Machine-learning estimates, not calculations

| Crystal | Theory | Remark | W_sep [J/m²] |
|---|---|---|---|
| P6/mmm YSi2(11-20)/R-3m Sr3P2O8(01-12) junction | ML-r²SCAN+rVV10 | this method failed a lab check: work of separation | 0.81 |
| Pm-3m Cu3Au(110) on I4/m Ti5Te4(100) | ML-r²SCAN+rVV10 | - | 1.06 |
| Pm-3m MgAu(110)/Cmc21 HfGeTe4(010) junction | ML-r²SCAN+rVV10 | this method failed a lab check: work of separation | 0.54 |
| Fm-3m HoS(100)/R-3m MoB2(10-14) junction | ML-r²SCAN+rVV10 | - | 2 |
| P63/mmc Ru(10-11)/I41/a CaMoO4(001) junction | ML-r²SCAN+rVV10 | this method failed a lab check: work of separation | 1.51 |
| I-42m Cu2HgGeS4(001)/I-4 Cu2ZnSnS4(001) junction | ML-r²SCAN+rVV10 | - | 1.05 |
| Fm-3m CoSi2(111)/Pm-3m Ti3InN(111) junction | ML-r²SCAN+rVV10 | - | 3.58 |
| Fd-3m ZrMo2(111)/Fm-3m NiSi2(110) junction | ML-r²SCAN+rVV10 | - | 4.16 |
| P-6m2 WN(0001) on Fm-3m ZrB12(111) | ML-r²SCAN+rVV10 | - | 6.77 |
| Pm-3m TmAu(100)/R-3c Al2O3(0001) junction | ML-r²SCAN+rVV10 | this method failed a lab check: work of separation | 2.25 |
| P21/c MoO2(10-1)/Immm RbO(011) junction | ML-r²SCAN+rVV10 | this method failed a lab check: work of separation | 0.65 |
| P63mc MoN(10-11)/Pmmn Ag3Sn(100) junction | ML-r²SCAN+rVV10 | - | 2.07 |